A fitted model's guesses for materials that may not exist:

ML-r2SCAN with HSE06 band edges run on TaRh3 contact to GaN(10-10) (remark: this method failed a lab check) finished: n-type SBH = 1.1 eV
ML-r2SCAN with HSE06 band edges run on ScCo contact to Ga2AsP(001) (remark: this method failed a lab check) finished: n-type SBH = 0.7 eV
ML-r2SCAN with HSE06 band edges run on YAs contact to AlGaSb2(110) (remark: this method failed a lab check) finished: n-type SBH = 0.5 eV
ML-r2SCAN with HSE06 band edges run on La contact to c-BN(001) (remark: this method failed a lab check) finished: n-type SBH = 3.6 eV
ML-r2SCAN with HSE06 band edges run on ScNiSi contact to SiGe(110) (remark: this method failed a lab check) finished: n-type SBH = 0.5 eV
ML-r2SCAN with HSE06 band edges run on YGa on c-BN(001) (remark: this method failed a lab check) finished: n-type SBH = 3.2 eV
ML-r2SCAN with HSE06 band edges run on VRh on H-terminated diamond(001) (remark: this method failed a lab check) finished: n-type SBH = 4.5 eV
ML-r2SCAN with HSE06 band edges run on TiIr contact to GaN(000-1) (remark: this method failed a lab check) finished: n-type SBH = 0.7 eV
ML-r2SCAN with HSE06 band edges run on Cr3Ga contact to GaAs(100) (remark: this method failed a lab check) finished: n-type SBH = 0.7 eV
ML-r2SCAN with HSE06 band edges run on Ca5Au3 contact to InAlAs2(001) (remark: this method failed a lab check) finished: n-type SBH = 0.1 eV
ML-r2SCAN with HSE06 band edges run on Ta2Ni contact to Si(100), with segregated Te (remark: this method failed a lab check) finished: n-type SBH = 0.4 eV
ML-r2SCAN with HSE06 band edges run on Fe3Pt contact to AlN(000-1) (remark: this method failed a lab check) finished: n-type SBH = 3.0 eV
ML-r2SCAN with HSE06 band edges run on HfSn contact to O-terminated diamond(111) (remark: this method failed a lab check) finished: n-type SBH = 3.3 eV
ML-r2SCAN with HSE06 band edges run on Pd3P on c-BN(001) (remark: this method failed a lab check) finished: n-type SBH = 3.4 eV
ML-r2SCAN with HSE06 band edges run on Ta2B contact to H-terminated diamond(100) (remark: this method failed a lab check) finished: n-type SBH = 4.7 eV
ML-r2SCAN with HSE06 band edges run on ZrMo2 contact to InGaP2(001) (remark: this method failed a lab check) finished: n-type SBH = 0.7 eV